Machine-learned estimates follow: all values approximate what the named method would give, and none is a calculation or measurement. Some random noise has been added.

Modelling Ni at a site normally held by Si next to substitutional Hf on the N site in Si2N2O with surrogate HSE06, one finds that the defect binding energy (pair and separate parts all uncharged, positive means bound) is 5.6 eV.
Surrogate HSE06 | fluorite CaF2 containing an empty F lattice site and one Pd atom in place of a host Ca atom as nearest neighbours | association energy (energy released on pairing, with all species neutral) | 0.5 eV
In the case of interstitial Pd next to the Ga_Zn substitutional defect in zinc-blende ZnSe, the neutral-pair binding energy from surrogate HSE06 is 1.1 eV.
Surrogate HSE06 binding energy for one In atom in place of a host La atom adjacent to a single S atom replacing O in hexagonal La2O3 (remark: all defects neutral): about 0.9 eV.
[surrogate HSE06] The neutral complex binding energy for interstitial Zr and the Mo interstitial on neighbouring sites in ZnS is 2.12 eV.
The surrogate HSE06 number for the pairing energy (isolated neutral defects minus neutral pair, positive if bound) of the first-neighbour pair formed by the Au-on-Hf substitution and Zr at a site normally held by Si in HfSiO4 is 0.3 eV.
Applied to the B_i defect and Si substituting for Ce side by side in fluorite CeO2 (remark: all defects neutral), surrogate HSE06 gives the pairwise binding energy as 2.9 eV.
The association energy (energy released on pairing, with all species neutral) obtained with surrogate HSE06 for an extra Fe atom between lattice sites paired with a single B interstitial at nearest-neighbour distance in AlAs (F-43m) is 3.03 eV.
